Q: What does ML-r2SCAN+rVV10 give for a-Se0.88Te0.12 (remark: a learned potential made the glass)?
A: The Young modulus is 13 GPa.